# Neural-network predictions for possibly hypothetical materials

Calculations on tetragonal Fe16SnBi9SbO42 [P4_2nm] with ML-r²SCAN+U yield a vibrational Helmholtz free energy at 600 K of -65 meV atom⁻¹.